Rough figures, taken from calculations and perturbed at random.

When the complex formed by H in an interstitial position and a Ca substitutional on Al (Hᵢ–Ca_Al) in alpha-aluminium oxide is treated with approximate DFT (r2SCAN), the complex binding energy (Ca_Al⁻¹ + Hᵢ⁺¹ -> (Ca_Al-Hᵢ)⁰, energy released on pairing) is 1.02 eV.
Going by approximate HSE06 + spin-orbit coupling, the band offset VBM(GaAs) − VBM(In₀.₂₅Al₀.₇₅As₀.₂₅P₀.₇₅) for GaAs/In₀.₂₅Al₀.₇₅As₀.₂₅P₀.₇₅, strained to GaAs (001) should be 0.6 eV.
Result for Pb_Ge or Pb_Si at the Si₀.₇₅Ge₀.₂₅/Si(001) interface (1.69×10¹⁴ atoms/cm²) (remark: the alloy is an ordered stand-in), approximate hybrid DFT (HSE06) level, interface segregation energy E_seg with respect to bulk Si: -0.1 eV.
We report the approximate PBE0 (0/-1) CTL above the VBM for the complex formed by a Zr substitutional on Si and a B substitutional on Si (ZrSi–BSi) in low quartz (silicon(IV) oxide) as about 2.44 eV.
For a system consisting of the oxygen interstitial defect at the interface formed by Si₀.₇₅Ge₀.₂₅ on the (110) face of silicon (1.19×10¹⁴ atoms/cm²) (remark: the alloy is an ordered stand-in), the approximate DFT (r2SCAN) shift in band alignment of Si₀.₇₅Ge₀.₂₅ with respect to silicon is 0.00 eV.
Q: What is the approximate DFT (r2SCAN) interface segregation energy E_seg with respect to bulk Si for B_Ge or B_Si at the Si₀.₅Ge₀.₅/Si(111) interface (1.95×10¹⁴ atoms/cm²) (remark: the alloy is an ordered stand-in)? A: about -0.27 eV.
Approximate hybrid DFT (HSE06) predicts the ΔE (substituting for Al in bulk AlAs, relative to the main interface site) for Al- or Ga-site Ge at the AlAs-on-GaAs(001) interface (1.56×10¹⁴ atoms/cm²) to be 0.0 eV.
For S on O's site next to Zr on Hf's site in monoclinic HfO2 (P21/c), the complex binding energy (neutral pair from neutral constituents, energy released on pairing) expected from approximate hybrid DFT (HSE06) is about -0.11 eV.
The barrier height ΦBn that approximate r2SCAN with HSE06 band edges assigns to Hf₃Rh₅ on O-terminated diamond (111) (remark: this method failed its lab check) is 3.97 eV.
The approximate r2SCAN with HSE06 band edges number for the barrier height ΦBn of ErAu₂ on 4H-SiC (0001) (remark: this method failed its lab check; 4f levels left out) is 1.81 eV.
If approximate hybrid DFT (HSE06) is used for the complex formed by interstitial O and a Ti substitutional on Hf (Oᵢ–Ti_Hf) in monoclinic hafnium dioxide, the resulting complex binding energy (neutral pair from neutral constituents, energy released on pairing) is 0.29 eV.
Here the electron SBH shift for silicon contacted by amorphous Co₀.₅₀Si₀.₅₀ (sample 2) with P in place of Si at site 3 of plane 3 (4 neighboring Si atoms) is given by approximate r2SCAN (VASP, relaxed, k points: 4) as about -0.45 eV.
Modelling the complex formed by a P substitutional on Si and a P substitutional on Si (PSi–PSi) in hafnon (hafnium(IV) silicate) with approximate PBE0, one finds that the complex binding energy (P_Si⁻¹ + P_Si⁻¹ -> (P_Si-P_Si)⁻², energy released on pairing) is about -1.0 eV.
With exchange and correlation described by approximate r2SCAN+rVV10 with HSE06 band edges, the band offset VBM(Cu₂ZnSnS₄) − VBM(Sr₃Ti₂O₇) for a Cu₂ZnSnS₄ (100) [I4̄]/Sr₃Ti₂O₇ (001) [I4/mmm] heterostructure is about -0.85 eV.
For an amorphous Ti₀.₅₀(Si,Ge)0.50 contact on Si₀.₅Ge₀.₅ (sample 4) with B next to 1 Ti, 2 Ge and 1 Si atoms at void site 3 of the film, the electron SBH shift expected from approximate r2SCAN (Ansatz, unrelaxed) is -0.12 eV.
Our approximate DFT (r2SCAN) estimate of the lowest site segregation energy ΔE_seg for Ru solute in Ti at 400 K is -0.9 eV.
When Mo Σ5(310) GB + S_i (site 3, ×2 cell) is treated with approximate DFT (r2SCAN), the grain boundary segregation energy per defect is about -3.16 eV.
